According to ML-r2SCAN+D3, a-Ge<sub>21</sub>Se<sub>55</sub>Te<sub>24</sub> (remark: a learned potential made the glass) has a formation energy of -0.07 eV/atom.
At the ML-r²SCAN level, a-Si<sub>0.67</sub>Al<sub>0.33</sub>O<sub>1.523</sub>N<sub>0.208</sub> (remark: a learned potential made the glass) shows a formation energy of -2.70 eV/atom.
According to ML-r²SCAN, amorphous Te53Y29Al18 oxide (remark: a learned potential made the glass) has a formation energy of -2.30 eV/atom.
According to ML-r2SCAN+D3, a-Si<sub>10</sub>Ga<sub>14</sub>Se<sub>76</sub> (remark: a learned potential made the glass) has a formation energy of -0.27 eV/atom.